Approximate values from a learned model

We ran ML-r2SCAN on Ti3W2Ir in Cmmm and found that its energy of formation is -0.41 eV per atom.